Machine-learning estimates, not calculations

formula	method	remark	result
Nb$_3$Te(111) on top of LaMg$_2$(111)	ML-r²SCAN+rVV10	-	interface separation energy 2.3 J m⁻²
Nb$_3$Au(100) on top of YScO$_3$(100)	ML-r²SCAN+rVV10	this method failed a lab check: work of separation	interface separation energy 2.23 J m⁻²
Pt(111) on top of TmIn$_3$(111)	ML-r²SCAN+rVV10	-	interface separation energy 3.65 J m⁻²
P63/mcm Hf5Ge3(10-11) on Fm-3m Pd(111)	ML-r²SCAN+rVV10	-	interface separation energy 4.49 J m⁻²
KSmS$_2$(0001) on top of InN(0001)B	ML-r²SCAN+rVV10	-	interface separation energy 0.96 J m⁻²
Au(110) on top of CsN$_3$(101)	ML-r²SCAN+rVV10	this method failed a lab check: work of separation	interface separation energy 0.56 J m⁻²
Cr(110) on top of Ag$_5$SbS$_4$(110)	ML-r²SCAN+rVV10	this method failed a lab check: work of separation	interface separation energy 2.47 J m⁻²
Fd-3m Ge(100) on P4/nmm AgLaOS(001)	ML-r²SCAN+rVV10	-	interface separation energy 2 J m⁻²
ZrS(001) on top of V(100)	ML-r²SCAN+rVV10	-	interface separation energy 2.48 J m⁻²
film of Ni(111) on B-terminated CuAl2-structured Mo$_2$B(001)	ML-r²SCAN+rVV10	this method has passed no lab check, and failed one on pairs that react	work of interfacial separation per unit area 4.69 J m⁻²
NbC(100) on top of CeO$_2$(110)	ML-r²SCAN+rVV10	this method failed a lab check: work of separation	interface separation energy 1.59 J m⁻²
ErAs(100) on top of monoclinic MoO$_2$(010)	ML-r²SCAN+rVV10	-	interface separation energy 1.3 J m⁻²
V$_3$B$_2$(100) on top of WC(10-10)	ML-r²SCAN+rVV10	-	interface separation energy 6.13 J m⁻²
I-43m Ca4Al6O13(100) on I4/mmm Sr3Ti2O7(001)	ML-r²SCAN+rVV10	-	interface separation energy 1.34 J m⁻²
CrB$_4$(101) on top of BaO(100)	ML-r²SCAN+rVV10	this method failed a lab check: work of separation	interface separation energy 0.92 J m⁻²
film of CuAu(101) on Si-terminated 312 MAX-structured Ti$_3$SiC$_2$(0001)	ML-r²SCAN+rVV10	this method has passed no lab check, and failed one on pairs that react	work of interfacial separation per unit area 2.54 J m⁻²
film of Pb(111) on Ti-terminated tetragonal perovskite-structured PbTiO$_3$(100)	ML-r²SCAN+rVV10	this method failed a lab check: a work of adhesion's change between two substrates	work of interfacial separation per unit area 0.5 J m⁻²
V$_2$AlC(0001) on top of In(101)	ML-r²SCAN+rVV10	-	interface separation energy 2.95 J m⁻²
TaNi$_3$(001) on top of TmAu(111)	ML-r²SCAN+rVV10	-	interface separation energy 3.42 J m⁻²
film of Pb(001) on ZrO$_2$(001) (tetragonal zirconia type)	ML-r²SCAN+rVV10	this method failed a lab check: a work of adhesion's change between two substrates	work of interfacial separation per unit area 0.46 J m⁻²
LaCuOS(102) on top of SmSI(0001)	ML-r²SCAN+rVV10	-	interface separation energy 0.36 J m⁻²
Pm-3m TiRu(110) on Im-3m Fe(110)	ML-r²SCAN+rVV10	-	interface separation energy 4.65 J m⁻²
R-3c LaCuO3(01-12) on I4/mmm Pt2Si(100)	ML-r²SCAN+rVV10	-	interface separation energy 2.99 J m⁻²
Cmce CoGe2(111) on F-43m AlAs(110)	ML-r²SCAN+rVV10	this method failed a lab check: work of separation	interface separation energy 1.21 J m⁻²